Surrogate-model predictions

| Crystal | Symmetry | Case | Theory | Remark | Result |
|---|---|---|---|---|---|
| hexagonal La2O3 | P-3m1, No. 164 | complex formed by S incorporated on the O sublattice and S incorporated on the O sublattice | ML-estimated HSE06 | shallow levels aren't counted | trap level Et − Ev (0/2-) 5.23 eV |
| GaAs | F-43m | I migration by the interstitial mechanism, zinc-blende, charge +1 | estimated r²SCAN | - | migration barrier 1.16 eV |
| α-quartz SiO2 | - | complex formed by As incorporated on the Si sublattice and Ga incorporated on the O sublattice | estimated HSE06 | - | Eb (positive = bound) for (As(Si)–Ga(O))[3+] formed from As(Si)[1+] + Ga(O)[2+] 0.55 eV |
| Si-I | - | complex formed by substitutional Pd and Na in an interstitial position | ML-HSE06 | shallow levels aren't counted | trap depth Ec − Et (0/1-) 0.2 eV |